These calculated values have been blurred a little, so none is exact

According to approximate HSE06, the 1NN complex of P on the Si sublattice with an empty Zr lattice site in ZrSiO4 in I41/amd (remark: the host may rearrange around P_Si–v_Zr(+2); a lower state of P_Si–v_Zr(+2) may be missing; the host may rearrange around P_Si–v_Zr(+1); P_Si–v_Zr can rearrange into a lower defect) has a +2/+1 ionization level above the VBM of 0.91 eV. At the approximate HSE06 level, Ge on Si's site next to P on Si's site in alpha-quartz SiO2 (remark: the host may rearrange around Ge_Si–P_Si(-1)) shows a +1/-1 level, VBM-referenced of 5.76 eV. According to approximate r2SCAN, interstitially diffusing Co in the 0 charge state in hafnon, HfSiO4 (unpaired electrons: 1) has a rate-limiting migration barrier (along [0 0 1]) of 0.44 eV. According to approximate r2SCAN, migration of interstitial Si in ZnS in F-43m (zinc-blende, charge 0) (remark: At the highest saddle the closed shell isn't the lowest electronic state) has an activation energy for migration (in all three dimensions) of 0.56 eV. At the approximate HSE06 level, a nearest-neighbor pair of substitutional N on the O sublattice and Al at a Ge site in alpha-quartz GeO2 shows a binding energy (positive if they attract) (Al_Ge(0) + N_O(0) → Al_Ge–N_O(0)) of 1.41 eV. According to approximate HSE06, a C_B substitution paired with a missing B atom in h-BN in P63/mmc (remark: v_B can rearrange into a lower defect) has an association energy for C_B(0) + v_B(-1) → C_B–v_B(-1) of 2.66 eV. According to approximate HSE06, Sn at a site normally held by Zn directly beside substitutional Mg on the Zn site in wurtzite ZnO (remark: at or just beyond a band edge in HSE06) has an energy of the +1/0 transition above the valence band top of 2.89 eV. According to approximate HSE06, C occupying one N site as a nearest neighbour of Ca at a site normally held by Al in wurtzite AlN (remark: C_N–Ca_Al(+4) may not be converged) has a transition level above valence band (+4/0) of 1.13 eV. At the approximate HSE06 level, the first-neighbour pair formed by Al at a site normally held by Ti and Mg at a site normally held by Ti in antiferrodistortive SrTiO3 (remark: sensitive to the host's soft mode; the perfect host can distort, which the reference lacks; the host may rearrange around Al_Ti–Mg_Ti(0)) shows a position of the 0/-1 level above the VBM of 0.1 eV. According to approximate HSE06, one H atom in an interstitial position as a nearest neighbour of a vacant La site in rhombohedral LaAlO3 (remark: the host may rearrange around v_La–H_i(+2); a lower state of v_La–H_i(+2) may be missing; the host may rearrange around v_La–H_i(+1)) has a E(+2/+1) − E_VBM of 0.34 eV. At the approximate HSE06 level, interstitial H directly beside Ta occupying one Zr site in monoclinic ZrO2 shows a reaction energy gain for Ta_Zr(+1) + H_i(-1) → Ta_Zr–H_i(0) of 0.25 eV. According to approximate HSE06, Ca on Y's site next to a vacancy of Y in bixbyite Y2O3 (remark: Ca_Y–v_Y(-4) may not be converged) has a binding energy (positive if they attract) (Fermi level at mid-gap) of -0.87 eV. At the approximate HSE06 level, a vacant Zn site next to a vacancy on the Zn site in crystalline InGaZnO4, with Ga and Zn ordered in rows (remark: v_Zn–v_Zn can rearrange into a lower defect) shows a transition level above valence band (-1/-3) of 2.3 eV. At the approximate HSE06 level, the As vacancy immediately neighbouring the Si_As substitutional defect in zinc-blende GaAs in F-43m (remark: v_As can rearrange into a lower defect) shows a binding energy of the pair in charge state 0 of 0.67 eV. At the approximate r2SCAN level, the 0 state of Ni atom at an interstitial site in Al2O3 in R-3c (corundum) shows a diffusion barrier (in all three dimensions) of 1.4 eV. At the approximate HSE06 level, a complex of a F interstitial and interstitial H in bixbyite In2O3 in Ia-3 shows an energy of the +1/0 transition above the valence band top of 0.23 eV. According to approximate HSE06, the 1NN complex of W substituting for Hf with one Mg atom in place of a host Hf atom in HfZrO4 in Pc (an ordered alloy) has a position of the -2/-3 level above the VBM of 4.8 eV. According to approximate HSE06, Nb on Hf's site next to S on O's site in monoclinic HfO2 (remark: a level of Nb_Hf–S_O may be missing) has a E(+3/+1) − E_VBM of 2.36 eV. At the approximate HSE06 level, an oxygen atom occupying a carbon site beside substitutional aluminum on the silicon sublattice in β-SiC (remark: Al_Si(0) may not be converged) shows a binding energy (positive if they attract) (between neutral defects) of 3.01 eV. At the approximate HSE06 level, the Be-on-Ga substitution as a nearest neighbour of the Si_Ga substitutional defect in β-Ga2O3 shows an energy lowering upon pairing, Be_Ga(0) + Si_Ga(+1) → Be_Ga–Si_Ga(+1) of -0.05 eV. At the approximate HSE06 level, interstitial H next to interstitial H in wurtzite GaN in P63mc shows a transition level above valence band (+2/0) of 1.35 eV. At the approximate r2SCAN level, interstitial Cu atoms with charge +2 in YF3 (orthorhombic, unpaired electrons: 1) shows a migration barrier (along [0 1 0]) of 1.62 eV. At the approximate r2SCAN level, the Ru_Ta-V_Ta pair in TaN in P-6m2 (WC-type) (remark: 2 of the search's elastic bands or relaxations gave no result, which could hide a lower path) shows an energy barrier for diffusion (excluding formation) (within the (0 0 1) plane) of 3.58 eV. At the approximate HSE06 level, a cobalt atom at an interstitial site in silicon shows a thermodynamic +1/0 level above the valence band of 0.3 eV. At the approximate HSE06 level, an empty Te lattice site with the Ga-on-Cd substitution as its nearest neighbour in sphalerite-type CdTe shows a binding energy associated with Ga_Cd(+1) + v_Te(0) + 2 e⁻ → Ga_Cd–v_Te(-1) of 0.87 eV. At the approximate HSE06 level, the S_C-S_C pair in C in Fd-3m shows a thermodynamic charge transition level (+2/+1) from the valence band of 2.68 eV. According to approximate HSE06, the nearest-neighbour configuration of O at a site normally held by As and Te substituting for As in zinc-blende AlAs (remark: the host may rearrange around O_As–Te_As(0)) has a binding energy, neutral complex from neutral partners of 1.75 eV. According to approximate r2SCAN, Re_Co–V_Co pair in Co in P63/mmc (hcp) has a migration energy (in all three dimensions) of 0.5 eV. According to approximate r2SCAN, diffusing K interstitials carrying total charge +1 in rock-salt MgO (remark: The lowest form's or the saddle's largest moves, in the smaller cell and then in HSE06, add up to over 0.8 Å, so HSE06's value is less sure) has a kinetic barrier to long-range diffusion (in all three dimensions) of 1.31 eV. At the approximate r2SCAN level, H(i) in Pt (fcc) shows a long-range migration barrier (in all three dimensions) of 0.46 eV. According to approximate HSE06, a vacancy on the Se sublattice as a nearest neighbour of the Al-on-Zn substitution in cubic ZnSe has a binding energy of the pair in charge state +1 of -0.37 eV. According to approximate HSE06, Zn on the In sublattice next to substitutional Se on the P site in zinc-blende InP has a neutral-state association energy of 2.09 eV.